Surrogate-model predictions

formula & symmetry & system & functional & remark & result \\
\hline
m-HfO2 & - & nearest-neighbor pair of a lithium atom at an interstitial site and tungsten on the hafnium site & ML-predicted HSE06 & shallow levels aren't counted & CBM-referenced depth of ε(-2/-3) 0.14 eV \\
BN & P63/mmc & +2 state of Sr in interstitial configuration, hexagonal & estimated HSE06 & - & activation energy for migration 0.51 eV \\
α-quartz SiO2 & - & nearest-neighbour configuration of substitutional Cu on the Si site and the K_i defect & estimated HSE06 & shallow levels aren't counted & distance of the -1/-2 level below the conduction band 3.19 eV \\
CuAu-I ordered InGaAs2 & - & complex of a Zn_Ga substitution and a fluorine atom at an interstitial site, an ordered alloy & ML-estimated HSE06 & shallow levels aren't counted & 0/-2 level, VBM-referenced 0.49 eV \\
rutile GeO2 & P42/mnm & S_O-V_Ge complex & ML-HSE06 & - & binding energy (positive if they attract) (Fermi level at the conduction band's bottom) 1.4 eV \\
alpha-Al2O3 & R-3c & Fe at an Al site next to Hf on the Al site & ML-HSE06 & - & binding energy (positive if they attract) (Fe_Al(-2) + Hf_Al(-1) → Fe_Al–Hf_Al(-3)) 0.83 eV \\
C & Fd-3m & Co on C's site next to O on C's site & ML-predicted HSE06 & shallow levels aren't counted & transition level above valence band (0/-1) 3.14 eV \\
wurtzite BeO & - & nearest-neighbor pair of a C interstitial and a missing O atom & ML-predicted HSE06 & - & pair binding energy for a Fermi level at the conduction band's bottom -1.59 eV \\
4H-SiC & - & 1NN complex of Cl at a site normally held by Si with a single As atom replacing Si & estimated HSE06 & - & reaction energy gain for As_Si(+1) + Cl_Si(0) → As_Si–Cl_Si(+1) 0.38 eV \\
ZnSe & F-43m & Sb migration by the vacancy mechanism, zinc-blende, on Zn's site, paired with a vacancy of Zn, charge -1 & ML-HSE06 & - & migration energy 1.58 eV \\
hafnon (HfSiO4) & - & 1NN complex of one Sc atom in place of a host Si atom with the W-on-Hf substitution & estimated HSE06 & shallow levels aren't counted & +2/+1 level below the conduction band minimum 7.16 eV \\
crystalline InGaZnO4, with Ga and Zn ordered in rows & - & Fe on Ga's site next to Ti on Ga's site & ML-estimated HSE06 & - & Fermi-level-dependent binding energy at mid-gap 0.07 eV \\
tetragonal ZrO2 & - & substitutional Cl on the O sublattice diffusing with a O vacancy, q = +1 & ML-predicted HSE06 & - & activation energy for migration 2.72 eV \\
WSe2 & P63/mmc & Cr in interstitial configuration in charge state +1, bulk 2H & ML-HSE06 & - & long-range migration barrier 0.92 eV \\
zinc-blende SiGe & - & Y occupying one Si site immediately neighbouring the V_Si defect, an ordered alloy & ML-estimated HSE06 & - & energy lowering upon pairing, Y_Si(0) + v_Si(+1) → Y_Si–v_Si(+1) 1.13 eV \\
wurtzite AlN & - & interstitial Hf atoms [+2] & surrogate r2SCAN & - & kinetic barrier to long-range diffusion 2.04 eV \\